Estimates, from a fitted model

# ML-estimated coefficient of linear thermal expansion [10⁻⁶/K]; ML-estimated formation energy [eV/atom]; ML-estimated Debye temperature [K]; ML-estimated fusion temperature [K]
MoAg 9.6 0.26 330 1600
Ni₀.₀₆Mn₂.₉₄N₁.₉₅ 13.3 -0.41 500 1600
K₁₂Lu₂Si₂As₄O₂₃ 19.1 -2.39 340 1400
Hf₀.₈Sn₀.₂O₂ 5.3 -3.48 470 2400
Pd₂O (palladium(I) oxide) 9.6 -0.33 250 1400
Zr(TeO₄)₂ 4.9 -1.79 490 1500
Sm3B8F33 17.1 -3.47 300 530
Al0.99Au0.01 21.9 -0.06 420 920
Ce(MoO₄)₂ 8.0 -2.44 300 1200
Nd3CrO6 9.8 -3.44 420 2500
InAs0.85Sb0.15 4.7 -0.26 240 1000
Ba₂RbNb₃O₁₀ (P4/mmm) 11.8 -3.04 380 1700
Ca₄ErS₃O₁₀ 14.6 -2.72 410 1400
Ba2AlSbO6 9.8 -2.87 520 2000
Pt₀.₁₁Rh₀.₈₉ 8.7 -0.01 430 2100
Fe2N0.65C0.0675S0.2025 16.2 -0.16 430 1400
Na₀.₀₂Li₀.₉₈F 34.9 -3.20 690 1100
NaC₁₀ 12.3 0.02 660 1900
Fe₁₇Co₂Sn₃Ir₃Pd₃ 11.8 -0.12 310 1500
Bi2O 16.4 -0.56 150 810
Na0.98Fe0.17Co0.83O2 11.5 -1.61 550 1500
Nd2O2(CN2) 8.3 -2.28 300 2000
Mn₀.₉₇Mg₀.₀₂Ca₀.₀₁SiO₀.₆S₂.₄ 9.1 -1.28 310 1200
Cu₂SiO₄ 9.2 -1.79 480 1500
BaGeN₂ 9.1 -0.75 340 1700
InCoO₃ 9.3 -1.56 470 1800
As₃.₅Bi₀.₅Pb₉S₁₅ 17.3 -0.39 170 920
Cs3Li9CeMo2O14 20.7 -2.33 340 1200
BiCrWO₆ 6.7 -1.99 390 1600
CaGe2H2O6 9.1 -2.03 440 1100
Si0.9C0.1 3.2 0.00 670 1500
V₂Cu₉Si₃Mo 12.4 -0.15 410 1400